Estimated by a model fitted to DFT

ML-HSE06 run on alpha-quartz SiO2, complex of nitrogen in place of one oxygen atom and yttrium substituting for silicon (remark: shallow levels aren't counted) finished: +3/+2 transition level relative to the CBM (downward) = 7.32 eV
surrogate HSE06 run on 2H-WSe2, single Ta atom replacing W with one Ta atom in place of a host W atom as its nearest neighbour finished: charge-neutral pair binding energy = -0.15 eV
ML-estimated HSE06 run on Hf0.5Zr0.5O2 in hafnia's polar orthorhombic form, with Hf and Zr in alternate (001) planes, Cd_Hf-Re_Zr complex finished: binding energy (positive if they attract) (Cd_Hf(-2) + Re_Zr(-3) → Cd_Hf–Re_Zr(-5)) = -0.56 eV
estimated HSE06 run on B3 AlAs, vanadium interstitial paired with Ca incorporated on the Al sublattice finished: binding energy (Fermi level at the conduction band minimum, positive = bound) = 0.36 eV
ML-r2SCAN run on GaP (space group F-43m), Te migration by the vacancy mechanism, zinc-blende, on P's site, paired with a vacancy of P, charge -2 finished: activation energy for migration = 3.32 eV
ML-predicted r2SCAN run on Ge (space group Fd-3m), migration of interstitial Ga, diamond-cubic, charge +3 finished: rate-limiting migration barrier = 0.66 eV
surrogate HSE06 run on Si-I, interstitial Si atom paired with a single Pt atom replacing Si at nearest-neighbour distance finished: energy gain upon Pt_Si(0) + Si_i(0) → Pt_Si–Si_i(0) = 2.51 eV
ML-predicted HSE06 run on monoclinic ZrO2, In occupying one Zr site and one Fe atom in place of a host Zr atom side by side (remark: shallow levels aren't counted) finished: 0/-1 ionization level above the VBM = 1.12 eV
ML-estimated HSE06 run on 4H-SiC, P_C-Mn_i pair (remark: shallow levels aren't counted) finished: transition level below conduction band (+3/+2) = 2.63 eV
estimated HSE06 run on wurtzite AlN (space group P63mc), Mo_Al-Na_Al complex (remark: shallow levels aren't counted) finished: depth of the 0/-1 level below the CBM = 2.72 eV
ML-HSE06 run on B4 ZnO, phosphorus replacing an oxygen atom paired with the zinc vacancy (remark: shallow levels aren't counted) finished: ε(-1/-2) referenced to the valence band edge = 2.35 eV
surrogate HSE06 run on ZrSiO4 (space group I41/amd), Cd on Si's site next to Ta on Si's site finished: binding energy (positive if they attract) (Cd_Si(-2) + Ta_Si(-1) → Cd_Si–Ta_Si(-3)) = -0.28 eV
ML-estimated HSE06 run on α-Al2O3, Ge occupying one Al site directly beside the Li-on-Al substitution (remark: shallow levels aren't counted) finished: transition level for +1/0 relative to the VBM = 0.85 eV
ML-predicted HSE06 run on bixbyite Y2O3, Si on Y's site next to interstitial Mn (remark: shallow levels aren't counted) finished: transition level above valence band (+3/+2) = 2.4 eV
ML-predicted r2SCAN run on ZnTe, vacancy-assisted Sn on Zn sites (with V_Zn) in the 0 charge state, zinc-blende finished: kinetic barrier to long-range diffusion = 1.5 eV
estimated HSE06 run on cubic In2O3, Sn on In's site next to interstitial Cl finished: pair binding energy at total charge +2 = -0.45 eV
ML-predicted HSE06 run on bulk 2H-WS2, interstitial O and one Li atom in place of a host W atom side by side finished: binding energy for Li_W(-3) + O_i(0) → Li_W–O_i(-3) = 0.59 eV
surrogate HSE06 run on rhombohedral perovskite LaAlO3, Ta_Al-Ni_i pair (remark: shallow levels aren't counted) finished: transition level above valence band (+2/+1) = 4.33 eV
ML-predicted r2SCAN run on YF3 (space group Pnma), Sr interstitial in charge state +2, orthorhombic finished: long-range migration barrier = 1.52 eV
ML-estimated HSE06 run on tetragonal SrTiO3, Ti vacancy paired with a Ni atom at an interstitial site finished: binding energy (positive if they attract) (v_Ti(-1) + Ni_i(+2) → v_Ti–Ni_i(+1)) = 1.39 eV
surrogate HSE06 run on m-HfO2, interstitial Cr paired with a N interstitial (remark: shallow levels aren't counted) finished: transition level above valence band (+7/+6) = 0.27 eV
estimated HSE06 run on diamond, nearest-neighbor pair of a Na atom at an interstitial site and Sc at a C site finished: fixed-charge binding energy (q = 0) = 1.9 eV
surrogate HSE06 run on orthorhombic Si2N2O, vacancy of N next to interstitial Na (remark: shallow levels aren't counted) finished: position of the -1/-2 level above the VBM = 6.03 eV
ML-estimated HSE06 run on hexagonal GaN, nearest-neighbor pair of interstitial Na and Ca replacing a Ga atom finished: energy lowering upon pairing, Ca_Ga(0) + Na_i(+1) → Ca_Ga–Na_i(+1) = 0.31 eV
ML-estimated HSE06 run on rock-salt MgO, K interstitial adjacent to interstitial H finished: complex binding energy for total charge +2 = -0.19 eV
surrogate HSE06 run on zinc-blende SiGe, In occupying one Si site with Sn on the Ge sublattice as its nearest neighbour, an ordered alloy finished: binding energy (positive if they attract) (Fermi level at the valence band's top) = -0.08 eV
ML-estimated HSE06 run on beta-Ga2O3, Ba_Ga-Nb_Ga pair (remark: shallow levels aren't counted) finished: energy of the +1/0 transition above the valence band top = 3.31 eV
ML-estimated HSE06 run on crystalline InGaZnO4, with Ga and Zn ordered in rows, In on O's site next to Re on In's site finished: energy lowering upon pairing, In_O(-1) + Re_In(+1) → In_O–Re_In(0) = 1.79 eV
ML-HSE06 run on beta-Si3N4, complex of Ge at a Si site and S on the N site (remark: shallow levels aren't counted) finished: +1/-1 transition level relative to the CBM (downward) = 2.2 eV
ML-r2SCAN run on ZnS (space group F-43m), 0 state of mobile interstitial Si, zinc-blende finished: activation energy for migration = 0.82 eV
surrogate r2SCAN run on CaF2, interstitial Hf atoms in the +4 charge state, fluorite-type finished: hopping barrier for long-range diffusion = 3.02 eV
ML-predicted HSE06 run on hafnon, HfSiO4, extra, interstitial H atom beside Sn replacing a Hf atom (remark: shallow levels aren't counted) finished: transition level above valence band (+1/-1) = 4.34 eV